Machine-learning estimates, not calculations

Q: What does ML-predicted r2SCAN+rVV10 give for Pm3̄m LiTl(110)/P6₃/mmc InGaO₃(0001) (remark: this method failed a lab check: work of separation)?
A: The ideal work of separation is 1.58 J/m2.

Task: estimate the ML-predicted r2SCAN+rVV10 result for P4/mbm V₃B₂(100)/Pnma MoGe₂(001).
Answer: ideal work of separation 4.58 J/m2

Q: What does ML-predicted r2SCAN+rVV10 give for P6̄m2 WC(101̄0)/I4̄3d Bi₄Ge₃O₁₂(100) (remark: this method failed a lab check: work of separation)?
A: The ideal work of separation is 1.2 J/m2.

Task: estimate the ML-predicted r2SCAN+rVV10 result for Pnnm Bi₂O₂S(110)/C2/m AlNbO₄(001).
Answer: ideal work of separation 1.02 J/m2

Task: estimate the ML-predicted r2SCAN+rVV10 result for Pm3̄m CuAu₃(110)/Pn3̄m SiC₂N₄(100) (remark: this method failed a lab check: work of separation).
Answer: ideal work of separation 0.87 J/m2

Q: What does ML-predicted r2SCAN+rVV10 give for P2₁/m NbSe₃(001)/F4̄3m ZrCoBi(110) (remark: this method failed a lab check: work of separation)?
A: The ideal work of separation is 1.4 J/m2.

Task: estimate the ML-predicted r2SCAN+rVV10 result for P6₃/mmc RhTe(101̄1)/P6/mmm TiB₂(101̄2).
Answer: ideal work of separation 3.24 J/m2

Q: What does ML-predicted r2SCAN+rVV10 give for I4/mcm W5Si3(100) on I4/mmm ZrH2(112)?
A: The ideal work of separation is 2.37 J/m2.

Task: estimate the ML-predicted r2SCAN+rVV10 result for C2/m MgMoO4(110) on C2/m HgCdO2(11-1).
Answer: ideal work of separation 0.71 J/m2

Q: What does ML-predicted r2SCAN+rVV10 give for P3̄m1 Cs₂PtC₂(101̄0)/Fddd Ag₂SO₄(001)?
A: The ideal work of separation is 0.58 J/m2.

Task: estimate the ML-predicted r2SCAN+rVV10 result for Pnnm CuSe₂(010)/Fm3̄m PbSe(100) (remark: this method failed a lab check: work of separation).
Answer: ideal work of separation 0.41 J/m2

Q: What does ML-predicted r2SCAN+rVV10 give for P6₃/mmc CuScO₂(112̄0)/P4mm PbTiO₃(100)?
A: The ideal work of separation is 1.74 J/m2.

Task: estimate the ML-predicted r2SCAN+rVV10 result for P-421c Pd4S(001) on Fm-3m CaTe(100) (remark: this method failed a lab check: work of separation).
Answer: ideal work of separation 1.55 J/m2

Q: What does ML-predicted r2SCAN+rVV10 give for Fd3̄m LiGa(111)/I4/mcm Cr₅B₃(112)?
A: The ideal work of separation is 2.67 J/m2.

Task: estimate the ML-predicted r2SCAN+rVV10 result for F4̄3m AlSb(100)/I4̄3m Ca₄Al₆O₁₃(100).
Answer: ideal work of separation 1.11 J/m2

Q: What does ML-predicted r2SCAN+rVV10 give for I4̄2d CdGeAs₂(110)/Fm3̄m K₂Te(110)?
A: The ideal work of separation is 0.49 J/m2.

Q: What does ML-predicted r2SCAN+rVV10 give for I4/m Nb₅Se₄(100)/P6/mmm YB₂(101̄1)?
A: The ideal work of separation is 1.3 J/m2.

Task: estimate the ML-predicted r2SCAN+rVV10 result for P4/mbm Nb3Si2(100) on I4/mcm Nb5Si3(110).
Answer: ideal work of separation 4.16 J/m2

Q: What does ML-predicted r2SCAN+rVV10 give for Fm3̄m Cu(110)/R3̄c InF₃(0001) (remark: this method failed a lab check: work of separation)?
A: The ideal work of separation is 0.86 J/m2.

Q: What does ML-predicted r2SCAN+rVV10 give for P4/nmm ZrS(001)/Fm3̄m ScB₁₂(100)?
A: The ideal work of separation is 2.03 J/m2.

Q: What does ML-predicted r2SCAN+rVV10 give for Ta(110) bonded to Mo₂C(110) (remark: this method has passed no lab check, and failed one on pairs that react)?
A: The ideal work of separation is 4.7 J/m2.

Q: What does ML-predicted r2SCAN+rVV10 give for Pnnm Pd2B(110) on Pm-3m NbO(100)?
A: The ideal work of separation is 3.14 J/m2.

Q: What does ML-predicted r2SCAN+rVV10 give for Im3̄m Mo(111)/Pm3̄m NiAl(111)?
A: The ideal work of separation is 3.96 J/m2.

Q: What does ML-predicted r2SCAN+rVV10 give for Fm3̄m LaSb(100)/R3̄m Ba₃P₂O₈(0001) (remark: this method failed a lab check: work of separation)?
A: The ideal work of separation is 0.39 J/m2.

Q: What does ML-predicted r2SCAN+rVV10 give for P3̄m1 MgI₂(011̄1)/R3c BiAlO₃(112̄0)?
A: The ideal work of separation is 0.79 J/m2.

Q: What does ML-predicted r2SCAN+rVV10 give for I4₁/amd Sn(110)/P3̄m1 SrMg₂As₂(101̄1) (remark: this method failed a lab check: work of separation)?
A: The ideal work of separation is 0.68 J/m2.

Q: What does ML-predicted r2SCAN+rVV10 give for P4/mmm CoPt(001)/I4/mcm Zr₂Ni(110)?
A: The ideal work of separation is 5.1 J/m2.

Task: estimate the ML-predicted r2SCAN+rVV10 result for P4̄3m Cu₃TaS₄(110)/Cmc2₁ Bi₂SiO₅(100).
Answer: ideal work of separation 0.78 J/m2

Task: estimate the ML-predicted r2SCAN+rVV10 result for P6/mmm ThIr₅(101̄0)/Cmcm Pd₃Te₂(110).
Answer: ideal work of separation 2.89 J/m2

Q: What does ML-predicted r2SCAN+rVV10 give for Pm3̄m Ti₃AlC(110)/P6₃/mmc SrIn₂P₂(101̄0) (remark: this method failed a lab check: work of separation)?
A: The ideal work of separation is 1.86 J/m2.

Task: estimate the ML-predicted r2SCAN+rVV10 result for P6̄2m Pd₂Si(0001)/P6/mmm Li₃N(112̄0) (remark: this method failed a lab check: work of separation).
Answer: ideal work of separation 2.26 J/m2

Task: estimate the ML-predicted r2SCAN+rVV10 result for Pnma IrSi(101) on Pm-3m FeCo(110).
Answer: ideal work of separation 4.06 J/m2